Machine-learning estimates for real and hypothetical materials.

ML-r²SCAN run on amorphous Fe62B25Al7Mo6 (remark: a learned potential made the glass) finished: density ρ = 7.06 g/cm3
ML-r²SCAN run on a-Al-Si-N (30 at.% Si and 26 at.% N, balance Al) (remark: a learned potential made the glass) finished: density ρ = 2.93 g/cm3
ML-r2SCAN+rVV10 run on amorphous aluminum magnesium phosphorus oxide (Al0.71Mg0.16P0.13O1.55) (remark: a learned potential made the glass) finished: density ρ = 2.99 g/cm3
ML-r2SCAN+rVV10 run on amorphous silicon potassium boron oxide (Si0.58K0.24B0.18O1.55) (remark: a learned potential made the glass) finished: density ρ = 2.16 g/cm3
ML-r2SCAN+rVV10 run on a-Te-Ge-S-Sn (15 at.% Ge, 12 at.% S and 10 at.% Sn, balance Te) (remark: a learned potential made the glass) finished: density ρ = 5.32 g/cm3
ML-r2SCAN+rVV10 run on amorphous lanthanum zirconium aluminum oxide (La0.55Zr0.28Al0.17O1.64) (remark: a learned potential made the glass) finished: density ρ = 5.64 g/cm3
ML-r2SCAN+rVV10 run on amorphous potassium aluminum magnesium silicon oxide (K0.29Al0.26Mg0.23Si0.22O1.205) (remark: a learned potential made the glass) finished: density ρ = 2.51 g/cm3
ML-r2SCAN+rVV10 run on amorphous zirconium silicon lanthanum tantalum oxide (Zr0.37Si0.31La0.2Ta0.12O1.96) (remark: a learned potential made the glass) finished: density ρ = 5.10 g/cm3
ML-r2SCAN+rVV10 run on amorphous Hf69Y31 oxide (remark: a learned potential made the glass) finished: density ρ = 8.22 g/cm3
ML-r2SCAN+rVV10 run on amorphous lanthanum boron silicon oxide (La0.67B0.17Si0.16O1.58) (remark: a learned potential made the glass) finished: density ρ = 5.40 g/cm3
ML-r2SCAN+rVV10 run on amorphous Hf64Sr22Sc14 oxynitride with 22% N (remark: a learned potential made the glass) finished: density ρ = 7.66 g/cm3
ML-r2SCAN+rVV10 run on amorphous Mn29Ge4Pb67 (remark: a learned potential made the glass) finished: density ρ = 8.62 g/cm3
ML-r2SCAN+rVV10 run on a-Ga-S-Hf (24 at.% S and 23 at.% Hf, balance Ga) (remark: a learned potential made the glass) finished: density ρ = 7.70 g/cm3
ML-r2SCAN+rVV10 run on a-AlSrON (40.5 at.% Al, 6.1 at.% Sr, 26.7 at.% O and 26.7 at.% N) (remark: a learned potential made the glass) finished: density ρ = 3.32 g/cm3
ML-r2SCAN+rVV10 run on amorphous zirconium lanthanum silicon oxide (Zr0.35La0.34Si0.31O1.83) (remark: a learned potential made the glass) finished: density ρ = 4.94 g/cm3
ML-r2SCAN+rVV10 run on a-Se-S-Ge (32 at.% S and 23 at.% Ge, balance Se) (remark: a learned potential made the glass) finished: density ρ = 3.47 g/cm3
ML-r2SCAN+rVV10 run on amorphous Si61P21Ba10Na8 oxide (remark: a learned potential made the glass) finished: density ρ = 2.68 g/cm3
ML-r2SCAN+rVV10 run on amorphous Nb60Ti22Hf18 oxide (remark: a learned potential made the glass) finished: density ρ = 5.05 g/cm3
ML-r2SCAN+rVV10 run on amorphous silicon aluminum boron oxide (Si0.62Al0.22B0.16O1.81) (remark: a learned potential made the glass) finished: density ρ = 2.25 g/cm3
ML-r2SCAN+rVV10 run on amorphous Zr52Hf48 oxynitride with 32% N (remark: a learned potential made the glass) finished: density ρ = 7.66 g/cm3
ML-r2SCAN+rVV10 run on a-AlBON (26.9 at.% Al, 15.8 at.% B, 43.5 at.% O and 13.7 at.% N) (remark: a learned potential made the glass) finished: density ρ = 2.76 g/cm3
ML-r2SCAN+rVV10 run on amorphous As29Ge10Se37Zr24 (remark: a learned potential made the glass) finished: density ρ = 5.11 g/cm3
ML-r2SCAN+rVV10 run on a-BPAlSiON (19 at.% B, 7.9 at.% P, 7.9 at.% Al, 6.6 at.% Si, 29.3 at.% O and 29.3 at.% N) (remark: a learned potential made the glass) finished: density ρ = 2.49 g/cm3
ML-r2SCAN+rVV10 run on amorphous titanium gallium germanium silicon oxide (Ti0.38Ga0.36Ge0.16Si0.1O1.82) (remark: a learned potential made the glass) finished: density ρ = 4.12 g/cm3
ML-r²SCAN run on La-Mg amorphous alloy (41 at.% Mg, balance La) (remark: a learned potential made the glass) finished: density ρ = 4.72 g/cm3
ML-r2SCAN+rVV10 run on amorphous calcium tin indium silicon oxide (Ca0.6Sn0.32In0.04Si0.04O1.38) (remark: a learned potential made the glass) finished: density ρ = 4.39 g/cm3
ML-r2SCAN+rVV10 run on amorphous lanthanum silicon oxide (La0.92Si0.08O1.54) (remark: a learned potential made the glass) finished: density ρ = 6.05 g/cm3
ML-r2SCAN+rVV10 run on a-Se-Zr-As-Te (25 at.% Zr, 22 at.% As and 19 at.% Te, balance Se) (remark: a learned potential made the glass) finished: density ρ = 5.19 g/cm3
ML-r2SCAN+rVV10 run on a-Si-Hf-O (cation ratio Si:Hf = 57:43) (remark: a learned potential made the glass) finished: density ρ = 5.00 g/cm3
ML-r2SCAN+rVV10 run on amorphous Ge68Bi23Si9 oxide (remark: a learned potential made the glass) finished: density ρ = 4.88 g/cm3
ML-r2SCAN+rVV10 run on amorphous tin zirconium indium oxide (Sn0.48Zr0.4In0.12O1.94) (remark: a learned potential made the glass) finished: density ρ = 6.14 g/cm3
ML-r2SCAN+rVV10 run on amorphous Ge34Te43Se23 (remark: a learned potential made the glass) finished: density ρ = 5.02 g/cm3